Surrogate-model predictions

## Mo(110) (Im-3m)/ZnAl₂O₄(100) (Fd-3m) interface
ML-predicted r2SCAN+rVV10 results
remark: this method failed a lab check: work of separation
W_sep: 2.59 J m-2